Surrogate-model predictions

wurtzite GaN, F_N-V_N pair / ML-estimated HSE06 (remark: shallow levels aren't counted) / energy of the +3/+1 transition below the conduction band bottom: 1.23 eV
zinc-blende GaP, Zn on Ga's site next to interstitial Cu / estimated HSE06 / pair binding energy at total charge 0: 0.62 eV